1. orthorhombic strontium metavanadate [Pnma, orthorhombic], neutral v(V) center, V-rich regime: ML-DFT-r2SCAN defect formation energy 11.33 eV
2. a-Al0.4Hf0.36La0.24O1.68: ML-r2SCAN+rVV10 (remark: a learned potential made the glass) energy of formation -3.57 eV atom⁻¹